A fitted model's guesses for real and hypothetical materials (not simulated directly):

ML-DFT (r2SCAN) run on CoSn2 (space group Pnnm), neutral Sn vacancy, Sn-rich finished: formation energy = 1.65 eV
ML-DFT (r2SCAN) run on Re5TaC6 (space group C2/m), neutral C vacancy, C-rich finished: formation energy = 1.45 eV
ML-DFT (r2SCAN) run on Li2O (space group Fm-3m), neutral O vacancy, O-rich finished: formation energy = 7.28 eV
ML-DFT (r2SCAN) run on SnTa2O6 (space group R3m, No. 160), neutral Ta vacancy, at the Ta-rich extreme finished: formation energy = 11.87 eV
ML-r2SCANh run on Sr4Ti3TeO13 (space group R3m, No. 160), neutral O vacancy, at the O-rich extreme finished: formation energy = 2.33 eV
ML-DFT (r2SCAN) run on La2ZnGaPt2 (space group P-62m, No. 189), neutral Pt vacancy, at the Pt-rich extreme finished: formation energy = 2.42 eV
ML-DFT (r2SCAN) run on LiNbSe2 (space group P63/mmc, No. 194), neutral Se vacancy, at the Se-rich extreme finished: formation energy = 3.80 eV
ML-DFT (r2SCAN) run on K12SrLa13SbS25 (space group R3, No. 146), neutral S vacancy, at the S-rich extreme finished: formation energy = 5.15 eV
ML-DFT (r2SCAN) run on K3TcN3 (space group P21/c, No. 14), neutral N vacancy, at the N-rich extreme finished: formation energy = 2.35 eV
ML-DFT (r2SCAN) run on Bi2In4S9 (space group P21/m, No. 11), neutral Bi vacancy, at the Bi-rich extreme finished: formation energy = 3.11 eV
ML-DFT (r2SCAN) run on BaZnF4 (space group Cmc21, No. 36), neutral Zn vacancy, at the Zn-rich extreme finished: formation energy = 7.73 eV
ML-DFT (r2SCAN) run on Zr3N2 (space group R-3m), neutral N vacancy, N-rich finished: formation energy = 4.02 eV
ML-r2SCAN+rVV10 run on Yb2Sb4AsSe6 (space group Cm), neutral Sb vacancy, Sb-rich finished: formation energy = -0.07 eV
ML-DFT (r2SCAN) run on InN (space group F-43m, No. 216), neutral In vacancy, at the In-rich extreme finished: formation energy = 5.37 eV
ML-DFT (r2SCAN) run on CaZnF4 (space group I41/a), neutral Ca vacancy, Ca-rich finished: formation energy = 14.55 eV
ML-DFT (r2SCAN) run on CoRu3Si2 (space group Pbcn, No. 60), neutral Co vacancy, at the Co-rich extreme finished: formation energy = 1.00 eV
ML-r2SCAN+rVV10 run on C14H14N4S2 (space group P21/c), neutral N vacancy, N-rich finished: formation energy = 1.26 eV
ML-DFT (r2SCAN) run on V4GaSiN2 (space group P63mc), neutral N vacancy, N-rich finished: formation energy = 2.56 eV
ML-DFT (r2SCAN) run on Ca2PdAu3As4 (space group Pm, No. 6), neutral Ca vacancy, at the Ca-rich extreme finished: formation energy = 3.89 eV
ML-DFT-PBEsol run on La3TbGa8N12 (space group I4122, No. 98), neutral N vacancy, at the N-rich extreme finished: formation energy = 1.85 eV
ML-DFT (r2SCAN) run on Cs2Pt(CN)4 (space group I4/mcm, No. 140), neutral N vacancy, at the N-rich extreme finished: formation energy = 3.32 eV
ML-HSE06+D3 run on YSc3TlIn7S18 (space group Pbca, No. 61), neutral S vacancy, at the S-rich extreme finished: formation energy = 0.98 eV
ML-DFT (r2SCAN) run on MgZn2FeSnS5 (space group F-43m, No. 216), neutral S vacancy, at the S-rich extreme finished: formation energy = 3.21 eV
ML-r2SCAN+rVV10 run on Ag23CdCAs7S32 (space group P1, No. 1), neutral S vacancy, at the S-rich extreme finished: formation energy = 0.57 eV